Estimates, from a fitted model

For each compound: ML-estimated bandgap [eV]; ML-estimated formation enthalpy [eV/atom]
Cs<sub>2</sub>TeBr<sub>4</sub>Cl<sub>0.12</sub>I<sub>1.88</sub> 1.80 -1.1
AgS<sub>2</sub>Tl 1.31 -0.19
K<sub>2</sub>Ca<sub>4</sub>Ge<sub>0.05</sub>Si<sub>7.95</sub>O<sub>21</sub> 6.89 -3.2
NbAgN2 1.52 -0.48
MnAsSe3 1.58 -0.42
BaNa<sub>2</sub>PbS<sub>4</sub> 2.39 -1.2
Na2Hg3(SnSe4)2 1.81 -0.53
FeSb<sub>0.4</sub>Bi<sub>0.6</sub>S<sub>2</sub>I 1.11 -0.44
GeSbSe3 1.10 -0.29
Cu<sub>6</sub>TaNb<sub>0.95</sub>V<sub>0.05</sub>S<sub>8</sub> 2.43 -0.70
Ta<sub>2</sub>Pt<sub>2.91</sub>Fe<sub>0.09</sub>S<sub>8</sub> 1.04 -0.77
Cd2TeS 1.66 -0.62
R-3 Sb<sub>1.96</sub>Se<sub>2.85</sub>S<sub>0.15</sub> 1.15 -0.25
Cs2Er2S7Zn3 3.31 -1.7
Li2In1.92Al0.08GeS6 3.44 -0.9
Pnma CsPb<sub>0.67</sub>Sn<sub>0.33</sub>I<sub>3</sub> 1.42 -1.1
Cu<sub>1.92</sub>Ag<sub>0.08</sub>ZnSnS<sub>4</sub> 1.49 -0.59
Al<sub>1.16</sub>Ga<sub>0.84</sub>O<sub>3</sub> 6.59 -3.0
S<sub>5</sub>Sc<sub>2</sub>Zr 1.70 -2.1
CaSe<sub>4</sub>Y<sub>2</sub> 2.38 -2.2
Zn<sub>0.8</sub>Cd<sub>0.2</sub>SiAs<sub>2</sub> 1.80 -0.23
Sm<sub>3</sub>B<sub>0.85</sub>Ga<sub>0.15</sub>S<sub>3</sub>O<sub>3</sub> 2.56 -2.9
Cmce Br0.85Sc0.15 2.35 -1.2
S<sub>4</sub>TiZr 1.01 -1.6